# Approximate values from a learned model for known or invented materials (not simulated directly)

[ML-r²SCAN] Fe6 Rh1 Ru1 Zn6 (space group P21/m, no. 11): resistivity times mean free path = 16 ×10⁻¹⁶ Ω m²
[ML-r²SCAN] La6MgSiSn (space group Amm2): resistivity times mean free path = 40 ×10⁻¹⁶ Ω m²
[ML-r²SCAN] LaSrZnGa (space group F-43m): resistivity times mean free path = 30 ×10⁻¹⁶ Ω m²
[ML-r²SCAN] Cr5 Si1 (space group Cm, no. 8): resistivity times mean free path = 28 ×10⁻¹⁶ Ω m²
[ML-r²SCAN] Ce3 Ir2 Ni3 Re1 (space group P1, no. 1): resistivity times mean free path = 28 ×10⁻¹⁶ Ω m²
[ML-r²SCAN] Co6 In1 Mg12 (space group Imm2, no. 44): resistivity times mean free path = 28 ×10⁻¹⁶ Ω m²
[ML-r²SCAN] Ca1 Cu1 Ga1 Mg1 (space group C2/m, no. 12): resistivity times mean free path = 17 ×10⁻¹⁶ Ω m²
[ML-r²SCAN] Ca1 Pt2 Zr1 (space group Amm2, no. 38): resistivity times mean free path = 15 ×10⁻¹⁶ Ω m²
[ML-r²SCAN] Al2 Nb1 Ru1 (space group F-43m, no. 216): resistivity times mean free path = 12 ×10⁻¹⁶ Ω m²
[ML-r²SCAN] Al1 H1 Zr2 (space group P-6m2, no. 187): resistivity times mean free path = 18 ×10⁻¹⁶ Ω m²
[ML-r²SCAN] Mg8 Ni2 Zn1 (space group Cm, no. 8): resistivity times mean free path = 14 ×10⁻¹⁶ Ω m²
[ML-r²SCAN] Al2 In5 Mg4 (space group P2/m, no. 10): resistivity times mean free path = 11 ×10⁻¹⁶ Ω m²
[ML-r²SCAN] Ni2 Pd1 Sc5 (space group I4/mcm, no. 140): resistivity times mean free path = 24 ×10⁻¹⁶ Ω m²
[ML-r²SCAN] La1 Pt1 Sc14 (space group Amm2, no. 38): resistivity times mean free path = 36 ×10⁻¹⁶ Ω m²
[ML-r²SCAN] Co4 Mg1 Si6 (space group I-42m, no. 121): resistivity times mean free path = 26 ×10⁻¹⁶ Ω m²
[ML-r²SCAN] Ni4 P2 Sm1 (space group P42/mnm, no. 136): resistivity times mean free path = 16 ×10⁻¹⁶ Ω m²
[ML-r²SCAN] Ag1 Mg4 O12 Pb3 (space group Im-3m, no. 229): resistivity times mean free path = 49 ×10⁻¹⁶ Ω m²
[ML-r²SCAN] Ba1 Pd5 Sc4 (space group P4/mmm, no. 123): resistivity times mean free path = 13 ×10⁻¹⁶ Ω m²
[ML-r2SCAN+rVV10] Ba3 Sc2 Te6 Y1 (space group P4/mmm, no. 123): resistivity times mean free path = 32 ×10⁻¹⁶ Ω m²
[ML-r²SCAN] Gd1 Ge1 Ti1 (space group I4/mmm, no. 139): resistivity times mean free path = 33 ×10⁻¹⁶ Ω m²
[ML-r²SCAN] Ca2 Ni1 Y1 (space group Pmmm, no. 47): resistivity times mean free path = 22 ×10⁻¹⁶ Ω m²
[ML-r²SCAN] Al3 Sc12 Y1 (space group P4/mmm, no. 123): resistivity times mean free path = 30 ×10⁻¹⁶ Ω m²
[ML-r²SCAN] Cr10 Ga4 Mo3 Si6 V2 (space group Cmmm, no. 65): resistivity times mean free path = 29 ×10⁻¹⁶ Ω m²
[ML-r²SCAN] Al1 Pt4 Si3 Zr2 (space group P-4m2, no. 115): resistivity times mean free path = 24 ×10⁻¹⁶ Ω m²